Rough figures, taken from calculations and perturbed at random

Within approximate r²SCAN, diffusion of tantalum-site tin via tantalum vacancies in bcc elemental tantalum is found to have a barrier to long-range migration in three dimensions of 0.94 eV. Germanium diffusing interstitially in corundum aluminum(III) oxide (net charge +4) was studied in approximate r²SCAN, where its barrier to long-range migration in three dimensions equals 3.46 eV. Within approximate HSE06, nickel diffusing interstitially in zinc blende aluminium arsenide (net charge 0) is found to have a barrier to long-range migration in three dimensions of 0.21 eV. Vanadium diffusing interstitially in zinc blende gallium(III) antimonide (doubly positive, unpaired electrons: 3) was studied in approximate r²SCAN, where its barrier to long-range migration in three dimensions equals 1.51 eV.